Within ML-r2SCAN, Sr2(SeO4)F2 (space group C2/c, No. 15) is found to have an electronic contribution to the dielectric constant from r2SCAN of 2.60.
Within ML-HSE06, on the structure from r²SCANh, ZnBe2N2 (space group R-3m, No. 166) is found to have a high-frequency dielectric constant (HSE06) of 4.97.
Ta7H8C10N7O10 (space group P-1, No. 2) was studied in ML-HSE06, where its electronic part of the relative permittivity (εel) equals 4.34.
Y3Ag3ZrSe8 (space group R-3m, No. 166) was studied in ML-r2SCAN, where its electronic contribution to the dielectric constant from r2SCAN equals 8.0.
Ba2Ti3O8 (space group P6_3mc, No. 186) was studied in ML-r2SCAN, where its electronic contribution to the dielectric constant from r2SCAN equals 4.63.
Within ML-HSE06, on the structure from r²SCAN+U, K4U3PuO12 (space group C2/m, No. 12) is found to have an electronic part of the relative permittivity (εel) of 3.97.
Na8N2Te (space group P-3m1, No. 164) was studied in ML-r2SCAN, where its electronic part of the relative permittivity (εel) equals 5.27.
C4H7N8NaO3 (space group P-1, No. 2) was studied in ML-r2SCAN, where its electronic contribution to the dielectric constant from r2SCAN equals 2.68.
Within ML-r2SCAN, Al2Sb2S2F9 (space group Cc, No. 9) is found to have an electronic part of the relative permittivity (εel) of 3.21.
MgCdHfTe4 (space group I-4, No. 82) was studied in ML-HSE06, on the structure from r²SCAN, where its high-frequency dielectric constant (HSE06) equals 6.42.
CaSbSeSCl (space group C2/m, No. 12) was studied in ML-HSE06+D3, where its electronic part of the relative permittivity (εel) equals 6.45.
Within ML-r²SCAN+U+rVV10 and HSE06, Ag4MnI6 (space group R-3c, No. 167) is found to have an electronic part of the relative permittivity (εel) of 5.17.